Q: What does ML-r²SCAN give for NpF3 (neptunium fluoride) in P6_3/mmc (remark: without LO-TO splitting)?
A: The highest zone-center phonon frequency is 446 cm-1.

Q: What does ML-HSE06 give for K3CuNi2P3Cl18 in Cc?
A: The predicted band gap is 2.46 eV.

Task: estimate the ML-r²SCAN result for LaSc2AsS4O4 in P2/c.
Answer: static dielectric constant 17.6

Q: What does ML-r²SCAN give for TiSrOx glass (Ti:Sr = 89:11) (remark: a learned potential made the glass)?
A: The static dielectric constant is 29.1.

Q: What does ML-r²SCAN+rVV10 give for Zn0.72Al0.14Te0.11Si0.03Ox glass (remark: a learned potential made the glass)?
A: The Young's modulus is 87 GPa.

Task: estimate the ML-r²SCAN+rVV10 result for C2H6Cd in P2_1/c.
Answer: mean electron effective mass 0.92 m_e

Task: estimate the ML-r²SCAN result for Ra2Tl2Zn2Ti2O11 in P4/mmm (remark: without LO-TO splitting).
Answer: highest zone-center phonon frequency 727 cm-1

Q: What does ML-r²SCAN+rVV10 with HSE06 band edges give for a Mo(100) contact to ML phosphorene (remark: this method failed a lab check)?
A: The electron barrier is 0.83 eV.

Task: estimate the ML-r²SCAN result for the (221) surface plane of Nb3IrSb (niobium iridium antimonide) in Pm-3m.
Answer: work function 3.97 eV

Q: What does ML-r²SCAN+rVV10 give for ZnO2H2(001) deposited on rhombohedral Ga2O3(01-12) (remark: this method failed a lab check)?
A: The work of separation is 1.84 J/m².

Task: estimate the ML-r²SCAN result for crystalline V3Hf on amorphous Al2O3 with 2 O/nm² between them (remark: a learned potential made the glass; this method failed a lab check).
Answer: effective work function 3.56 eV

Q: What does ML-r²SCAN with HSE06 band edges give for Pt substituting for In in AgInS2 (silver indium sulfide) in I-42d (under the most favorable growth conditions for the defect) (remark: further charges may be stable)?
A: The formation energy with Fermi level in mid gap is 2.15 eV.